## amorphous Ti49Ag24In22Zr5 oxide
ML-r2SCAN+rVV10 results
remark: a learned potential made the glass
formation energy per atom (E_form): -2.6 eV per atom

## AlO6RbSi2 [C2/c, no. 15]
ML-r2SCAN results
average lattice thermal conductivity κL at room temperature without isotope scattering (Boltzmann transport equation, r2SCAN): 6 W m-1 K-1